These calculated values have been blurred a little, so none is exact

Q: What does approximate r²SCAN give for Zn migration by the interstitial mechanism in Al2O3 [R-3c] (corundum, charge +2)?
A: The 3D migration energy barrier Em is 2.32 eV.